Estimated by a model fitted to DFT

When P63/mmc Tc(10-11) deposited on I4/mmm Bi2O2Te(103) is calculated with surrogate r²SCAN+rVV10 (remark: this method failed a lab check: work of separation), the separation work is 2.38 J/m2.
We ran surrogate r²SCAN+rVV10 on Fm-3m Al(111) deposited on I41/a BaMoO4(101) (remark: this method failed a lab check: work of separation) and found that its separation work is 0.62 J/m2.
When P63/mmc AgAlO2(11-20) deposited on Immm Na2PtO2(011) is calculated with surrogate r²SCAN+rVV10, the separation work is 1.12 J/m2.
We ran surrogate r²SCAN+rVV10 on P63/mmc NiAs(10-10) on Fd-3m Ca2Nb2O7(110) (remark: this method failed a lab check: work of separation) and found that its separation work is 0.46 J/m2.
We ran surrogate r²SCAN+rVV10 on C2/m MgV2O6(10-1) deposited on R-3 MgTiO3(0001) and found that its separation work is 0.71 J/m2.
When Fd-3m LiGa(110) deposited on I-42d CdSnAs2(110) is calculated with surrogate r²SCAN+rVV10 (remark: this method failed a lab check: work of separation), the separation work is 1.57 J/m2.
When I41/amd Sn(100) on Pnma LaRhO3(001) is calculated with surrogate r²SCAN+rVV10 (remark: this method failed a lab check: work of separation), the separation work is 1.75 J/m2.
When Sr(001) on Ta2Si(112) (CuAl2 structure) is calculated with surrogate r²SCAN+rVV10 (remark: this method has passed no lab check, and failed one on pairs that react), the ideal work of separation (W_sep) is 1.84 J/m2.
When P63mc GaN(11-20) deposited on I4/mmm Sr2ZnN2(001) is calculated with surrogate r²SCAN+rVV10, the separation work is 2.07 J/m2.
We ran surrogate r²SCAN+rVV10 on Zn(0001) deposited on ZrO2(001) (tetragonal zirconia type) (remark: this method failed a lab check: a work of adhesion's change between two substrates) and found that its ideal work of separation (W_sep) is 0.48 J/m2.
When R-3m Sr3V2O8(0001) deposited on Fm-3m SrTe(100) is calculated with surrogate r²SCAN+rVV10, the separation work is 0.67 J/m2.
We ran surrogate r²SCAN+rVV10 on R-3m Pt3Te4(0001) on P2/c MgWO4(010) (remark: this method failed a lab check: work of separation) and found that its separation work is 0.32 J/m2.
We ran surrogate r²SCAN+rVV10 on P-6m2 TaN(10-10) deposited on Fm-3m LaSe(100) and found that its separation work is 1.98 J/m2.
When P4/nmm Ta2Se(001) on Pna21 CdP2(100) is calculated with surrogate r²SCAN+rVV10 (remark: this method failed a lab check: work of separation), the separation work is 0.41 J/m2.
We ran surrogate r²SCAN+rVV10 on P63/m Ti3Se4(11-20) deposited on P4/nmm HfSiS(001) and found that its separation work is 0.49 J/m2.
When P-421c Pd4S(001) deposited on Im-3m K(100) is calculated with surrogate r²SCAN+rVV10, the separation work is 1.77 J/m2.
When I41/a BaMoO4(001) deposited on R-3c LaAlO3(01-12) is calculated with surrogate r²SCAN+rVV10, the separation work is 1.01 J/m2.
We ran surrogate r²SCAN+rVV10 on P42/mnm RuO2(110) deposited on Cmce Ba2PdF6(100) (remark: this method failed a lab check: work of separation) and found that its separation work is 1.86 J/m2.
When Fd-3m NdPt2(110) deposited on P42/mnm MoO2(101) is calculated with surrogate r²SCAN+rVV10, the separation work is 2.77 J/m2.
We ran surrogate r²SCAN+rVV10 on Al(111) deposited on β-NaFeO2-type LiGaO2(010) (remark: this method failed a lab check: a work of adhesion's change between two substrates) and found that its ideal work of separation (W_sep) is 1.53 J/m2.
We ran surrogate r²SCAN+rVV10 on Ca(001) deposited on rhenium trioxide-type ReO3(110) (remark: this method has passed no lab check, and failed one on pairs that react) and found that its ideal work of separation (W_sep) is 2.75 J/m2.
When C2/m TaTe2(20-1) deposited on Pm-3m LaCd(111) is calculated with surrogate r²SCAN+rVV10, the separation work is 1.53 J/m2.
We ran surrogate r²SCAN+rVV10 on Im-3m Mo(100) deposited on P42/mnm MoO2(001) and found that its separation work is 3.48 J/m2.
We ran surrogate r²SCAN+rVV10 on Cmce CoGe2(201) deposited on I4/mcm Hf2Ge(211) and found that its separation work is 3.04 J/m2.
When Na(110) deposited on Al-terminated 211 MAX-type Ti2AlN(0001) is calculated with surrogate r²SCAN+rVV10 (remark: this method has passed no lab check, and failed one on pairs that react), the ideal work of separation (W_sep) is 0.92 J/m2.
We ran surrogate r²SCAN+rVV10 on Fm-3m KCl(110) deposited on Cmce BaSiN2(010) and found that its separation work is 0.38 J/m2.
When I4/mcm Hf2Si(211) deposited on R-3m KSmS2(0001) is calculated with surrogate r²SCAN+rVV10 (remark: this method failed a lab check: work of separation), the separation work is 0.35 J/m2.
When P3121 GaPO4(0001) on R3m MoS2(0001) is calculated with surrogate r²SCAN+rVV10, the separation work is 0.24 J/m2.
We ran surrogate r²SCAN+rVV10 on Zn(0001) deposited on B-type pentoxide-type Nb2O5(111) (remark: this method failed a lab check: a work of adhesion's change between two substrates) and found that its ideal work of separation (W_sep) is 0.47 J/m2.
When Pm-3m TbMg(100) on Pm-3m TmAu(100) is calculated with surrogate r²SCAN+rVV10, the separation work is 2.77 J/m2.
We ran surrogate r²SCAN+rVV10 on P-3m1 CaMg2N2(0001) deposited on P4/nmm LiOH(001) and found that its separation work is 0.59 J/m2.
We ran surrogate r²SCAN+rVV10 on Fm-3m LaTe(100) deposited on P63/mmc Mg(10-10) and found that its separation work is 0.84 J/m2.